formula  symmetry  system  functional  remark  charge-state transition level (−/0) referenced to the VBM [eV]
Ag2CdSnSeS3  Cm  Ni_Sn center  ML-DD-RSH-CAM  further charges may be stable  0.36